Values estimated by a neural network (not simulated directly).

With ML-r²SCAN, we obtain for the (0001) facet of Zr₂TiMo₃ (R-3m) a work function Φ of 3.02 eV.